{"compound": "amorphous Al76Si24 oxide", "method": "ML-r²SCAN", "remark": "a learned potential made the glass", "energy of formation (E_form) [eV atom⁻¹]": -3.1}
{"compound": "CoCs (0001)", "space_group": "#166", "method": "ML-RPBE", "RPBE-calculated adsorption energy E_ads for CO [eV]": -0.3}
{"compound": "Ta₂BaO₆", "space_group": "#12", "method": "ML-r²SCAN", "electron band mass [m_0]": 1.3}
{"compound": "Pb₅Hg₁₁Ca₂", "space_group": "#189", "system": "Hg/Pb site exchange, charge: 0", "method": "ML-r²SCAN", "E_f (close antisite pair) [eV]": 0.0}
{"compound": "Ga₂InAl₃P₆", "space_group": "#2", "method": "ML-r²SCAN", "high-frequency dielectric constant ε∞ (r2SCAN)": 8}
{"compound": "NaCu₁₁P₄O₁₆", "space_group": "#8", "method": "ML-r²SCAN", "remark": "without LO-TO splitting", "highest-frequency Γ mode without LO–TO splitting [1/cm]": 1123}
{"compound": "Nb₂NiO₆", "space_group": "#6", "method": "ML-r²SCAN", "direction-averaged coefficient of linear thermal expansion (CLTE) at room temperature [ppm/°C]": 6}
{"compound": "non-crystalline 66.7HfO₂-13Al₂O₃-20.3TiO₂ (mol%)", "method": "ML-r²SCAN", "remark": "a learned potential made the glass", "static k value": 18}
{"compound": "Zn₂Mn₉Rb₁₂F₃₄", "space_group": "#140", "method": "ML-r²SCAN+U", "electron band mass [m_0]": 0.5}
{"compound": "BaAu2SiS4", "space_group": "I222", "system": "(001) surface, from the bulk band edges", "method": "ML-r²SCAN+rVV10", "E_vac − E_VBM [eV]": 5.1}
{"compound": "MgAsP", "space_group": "#33", "system": "carriers: holes", "method": "ML-HSE06 with spin-orbit coupling where it matters, averaged at 300 K, over all directions", "average hole effective mass (HSE06) [m_0]": 0.8}
{"compound": "VNiCuO₄", "space_group": "#74", "method": "ML-r²SCAN+U and HSE06", "ε(0)": 19}
{"compound": "MoTe₂O₇", "space_group": "#15", "method": "ML-r²SCAN+rVV10", "effective hole mass [m_0]": 2.6}
{"compound": "Li₇SbSe₂", "space_group": "#139", "method": "ML-r²SCANh", "ε_inf": 5.6}
{"compound": "non-crystalline 38.9Ta₂O₅-61.1ZrO₂ (mol%)", "method": "ML-r²SCAN+rVV10", "remark": "a learned potential made the glass", "volumetric mass density [g/cm³]": 6.9}
{"compound": "Cu4ZnZr2S7", "space_group": "Cc", "system": "(010) surface", "method": "ML-r²SCAN", "E_vac − E_VBM [eV]": 5.3}